Machine-learning estimates

Calculations on tantalum on the silver site (TaAg) in TaAg$_{3}$S$_{4}$ (space group P$\bar{4}$3m) with ML-DD-RSH-CAM (remark: further charges may be stable) yield a (0/-1) charge transition level above the VBM of 3.11 eV. With ML-r2SCAN+U and HSE06, we obtain for Co$_{2}$K$_{3}$F$_{7}$ (space group C2) an electronic part of the relative permittivity (ε$_{el}$) of 2.15. With ML-r2SCAN+rVV10, we obtain for N$_{2}$Cr$_{8}$P$_{2}$Se$_{6}$F$_{2}$ (space group C2/c) a modulus of rigidity of 45.8 GPa. With ML-r²SCAN, we obtain for the (20$\bar{1}$) face of Mo$_{8}$Zr$_{3}$HfO$_{32}$ (space group C2) a surface energy σ of 0.61 J/m^2. Calculations on an oxygen vacancy (VO) in Ga$_{2}$O$_{3}$ (space group Cmc2$_{1}$) with ML-DD-RSH-CAM (remark: further charges may be stable) yield a (+1/0) charge transition level above the VBM of 3.99 eV. With ML-r²SCAN, we obtain for TlYb$_{2}$ (space group Pnma) an estimated bandgap energy of 0.00 eV. Calculations on Sc6Ge2TeS3 (space group C2/m) with ML-r²SCAN yield a modulus of rigidity of 57 GPa. Calculations on β-Al0.75In0.25GaO3/β-Al0.5In0.5YO3 on β-Al0.5Ga1.5O3(010) with an ML model of a dielectric-dependent hybrid + spin-orbit coupling (remark: this method failed a lab check) yield a valence band offset of the first layer with respect to the second layer of -0.01 eV. Calculations on amorphous Ta60Hf31Si9 oxide with ML-r2SCAN+rVV10 (remark: a learned potential made the glass) yield an elastic modulus (E) of 100 GPa. With ML-r²SCAN, we obtain for the (11$\bar{2}$1) face of GaRhHf (space group P$\bar{6}$2c) a surface energy σ of 1.87 J/m^2. Calculations on monolayer SnSe2 on Os(0001) with ML-r2SCAN+rVV10 with HSE06 band edges (remark: this method failed a lab check) yield an n-type SBH of 0.32 eV. With ML-r2SCAN+rVV10, we obtain for a-Au$_{3}$N$_{2}$ (2.384 g/cc) (remark: a learned potential made the glass) an elastic modulus (E) of 83 GPa. With ML-r2SCAN+rVV10 with HSE06 band edges, we obtain for Mg(0001) on YPO4(100) (zircon structure) an n-type SBH of 2.56 eV. With ML-r2SCAN+rVV10, we obtain for Cu$_{3}$TaSe$_{4}$(110) with a Nb$_{5}$Si$_{3}$(101) overlayer (remark: this method failed a lab check) an interfacial work of separation of 1.99 J/m^2. With ML-r2SCAN+rVV10 with HSE06 band edges, we obtain for a CoSi(110)/rhombohedral BaTiO$_{3}$(11$\bar{2}$0) stack (remark: this method failed a lab check) an n-type SBH of 0.19 eV. Calculations on a largely disordered HfNi gate on HfSiO$_{4}$, interfacial oxygen 7 nm⁻² with ML-r²SCAN (remark: a learned potential made the glass; this method failed a lab check) yield an effective workfunction Φ$_{eff}$ of 4.05 eV.